Machine-learning estimates, not calculations

Pnma PdGe(101) grown on Pnma MoGe$_2$(100)
functional: ML-predicted r2SCAN+rVV10
separation work: 3.2 J m⁻²

P4$_2$/n Hf$_3$Ge(100) grown on F-43m GaAs(100)
functional: ML-predicted r2SCAN+rVV10
remark: this method failed a lab check: work of separation
separation work: 3.1 J m⁻²

Fm-3m Pt(100) on P-3m1 Ba5Nb4O15(0001)
functional: ML-predicted r2SCAN+rVV10
remark: this method failed a lab check: work of separation
separation work: 0.7 J m⁻²

I41/amd MoB(001) on Cmce BaB2Se6(001)
functional: ML-predicted r2SCAN+rVV10
remark: this method failed a lab check: work of separation
separation work: 1 J m⁻²

R-3m CsICl2(10-11) on P4/nmm TmOI(001)
functional: ML-predicted r2SCAN+rVV10
separation work: 0.1 J m⁻²

Fm-3m Au(110) on P-43m Cu3VSe4(110)
functional: ML-predicted r2SCAN+rVV10
remark: this method failed a lab check: work of separation
separation work: 1.2 J m⁻²

R-3m PdCoO$_2$(0001) grown on P4$_2$/mnm TaO$_2$(100)
functional: ML-predicted r2SCAN+rVV10
separation work: 2.9 J m⁻²

C2/m NbSb$_2$(10-1) grown on Pnma BaSi$_2$O$_5$(100)
functional: ML-predicted r2SCAN+rVV10
remark: this method failed a lab check: work of separation
separation work: 0.3 J m⁻²

P-31m SrSb2O6(10-11) on I23 Bi12SiO20(110)
functional: ML-predicted r2SCAN+rVV10
separation work: 0.5 J m⁻²

Pm-3m CoGa(110) grown on R3m KNO$_3$(11-20)
functional: ML-predicted r2SCAN+rVV10
remark: this method failed a lab check: work of separation
separation work: 0.5 J m⁻²

P63/mcm Y5Ge3(10-10) on P-62m Pd2Si(10-10)
functional: ML-predicted r2SCAN+rVV10
separation work: 3.1 J m⁻²

Pbcn Mo$_2$C(010) grown on R-3 CaMgC$_2$O$_6$(10-14)
functional: ML-predicted r2SCAN+rVV10
remark: this method failed a lab check: work of separation
separation work: 1.2 J m⁻²

I4/mcm Co2B(211) on P-6m2 LiPd(10-10)
functional: ML-predicted r2SCAN+rVV10
separation work: 3.5 J m⁻²

R-3m RbTbS2(0001) on Fm-3m CaSe(100)
functional: ML-predicted r2SCAN+rVV10
separation work: 0.2 J m⁻²

I-42d AgGaS$_2$(101) grown on I4/mmm SnF$_4$(001)
functional: ML-predicted r2SCAN+rVV10
separation work: 0.2 J m⁻²

P6$_3$/mmc Dy(10-10) grown on R-3m NaTmS$_2$(10-14)
functional: ML-predicted r2SCAN+rVV10
remark: this method failed a lab check: work of separation
separation work: 1.4 J m⁻²

Fm-3m Ag(111) grown on P6$_3$/mcm Sc$_5$Ge$_3$(10-10)
functional: ML-predicted r2SCAN+rVV10
separation work: 2.3 J m⁻²

P6$_3$/mmc K$_3$Bi(0001) grown on P-3m1 Ac$_2$O$_3$(0001)
functional: ML-predicted r2SCAN+rVV10
separation work: 0.3 J m⁻²

Pm-3m HoRh(111) grown on Fm-3m Th(111)
functional: ML-predicted r2SCAN+rVV10
separation work: 3.2 J m⁻²

I4$_1$22 CdAs$_2$(100) grown on I-42m Ag$_2$BaGeS$_4$(110)
functional: ML-predicted r2SCAN+rVV10
separation work: 0.8 J m⁻²

R-3m Ba$_3$P$_2$O$_8$(0001) grown on R-3m Ge$_4$As$_2$Te$_7$(0001)
functional: ML-predicted r2SCAN+rVV10
separation work: 0.3 J m⁻²

Fm-3m Al(111) grown on C2/m Sc$_2$Si$_2$O$_7$(010)
functional: ML-predicted r2SCAN+rVV10
remark: this method failed a lab check: work of separation
separation work: 1.1 J m⁻²

P6$_3$/mmc V$_2$AlC(0001) grown on R-3m LiPb(10-11)
functional: ML-predicted r2SCAN+rVV10
separation work: 2.8 J m⁻²

AgMg(110) on NaTaO$_3$(120)
functional: ML-predicted r2SCAN+rVV10
remark: this method failed a lab check: a work of adhesion's change between two substrates
ideal work of separation (W$_{sep}$): 0.7 J m⁻²